Machine-learning estimates for possibly hypothetical materials (not calculations):

| Formula | Space group | Functional | Remark | Result |
|---|---|---|---|---|
| interface of In₀.₁₈₇₅Ga₀.₈₁₂₅As₀.₈₁₂₅Sb₀.₁₈₇₅ with InₓGa₁₋ₓP (x = 0.875), (001) orientation, at the in-plane lattice constant of In₀.₅Al₀.₅As | - | ML-HSE06 with spin–orbit coupling | this method failed a lab check | hole barrier from the first layer into the second 0.62 eV |
| Rb₉In₅As₈ | Ccce | ML-DFT-HSE06 | - | predicted band gap 1.13 eV |